## TiAs2 (P6222), As migration by the vacancy mechanism, path: the easiest
ML-r²SCAN on a learned potential's paths results
E_m: 0.47 eV

## VSe2/WSi2N4 monolayer contact
ML-r²SCAN+rVV10 with HSE06 band edges results
remark: this method failed a lab check
n-type Schottky barrier: 2.17 eV

## LiBaAgSnSe4 (I-4)
ML-r²SCAN+rVV10 results
modulus of rigidity: 15.5 GPa

## Pnma CaTiO3(010) on Pa-3 CoS2(100)
ML-r²SCAN+rVV10 results
remark: this method failed a lab check
work of separation: 0.96 J/m²